Approximate values: calculated results with some random noise added.

Density functional theory with approximate r²SCAN+rVV10 puts the work of separation for indium(101)/strontium fluoride (110) (fluorite type) (remark: this method failed a lab check: a work of adhesion's change between two substrates) at about 0.8 J/m².
For rhenium monosilicide/silicon(100) (remark: this method failed its lab check), the electron barrier expected from approximate r²SCAN with HSE06 band edges is 0.80 eV.
Approximate r2SCAN predicts the lowest energy found relative to the nearest pair (charge -2, 4.94 Å apart) for the (Ti_Zr–C_O) defect complex in monoclinic ZrO2 to be about 0.4 eV.
Going by approximate r²SCAN with HSE06 band edges, the electron barrier for PtSi on Si(111), with segregated Er (remark: this method failed its lab check; 4f levels left out) should be 0.31 eV.
For the hole barrier of NbZn3/silicon(111) (remark: this method failed its lab check), approximate r²SCAN with HSE06 band edges yields about 0.8 eV.
The approximate r²SCAN (VASP, relaxed) value of the shift of the electron barrier for the sulfur dopant replacing germanium at site 3 of atomic plane 1 (coordinated by 1 Ge and 3 Si) at the interface between Si0.5Ge0.5 and amorphous Ti0.50(Si,Ge)0.50, sample 15 is -0.63 eV.
Next is TaNi3/AlGaN2(000-1) (remark: this method failed its lab check), where approximate r²SCAN with HSE06 band edges puts the hole barrier at 1.4 eV.
For the valence offset (film less substrate) of the ruthenium monosilicide (110)/boron phosphide (110) interface, approximate r²SCAN+rVV10 with HSE06 band edges yields 1.3 eV.
Property: segregation energy (from the interior of Ge); system: Cl as an interstitial at the interface of Ge on Si0.25Ge0.75(001) (0.79×10¹⁴ per cm²) (remark: another sort of site lies lower; the alloy is an ordered stand-in); approximate r2SCAN value: -0.18 eV.
Here the energy relative to the main interface site (in place of Si, in the interior of Si0.25Ge0.75) for Pb_Ge or Pb_Si at the Ge/Si0.25Ge0.75(001) heterointerface (impurity sheet density 1.59×10¹⁴ cm⁻²) (remark: the alloy is an ordered stand-in) is given by approximate r2SCAN as about 0.0 eV.
